Properties predicted by machine learning for known or invented materials.

compound; functional; remark; valence band discontinuity ΔEv (positive if higher in the first layer) [eV]
ZnO–Al0.25Ga0.75N heterointerface on Mg0.1875Zn0.8125O(0001); ML-HSE06 + SOC; this method failed a lab check; 0.17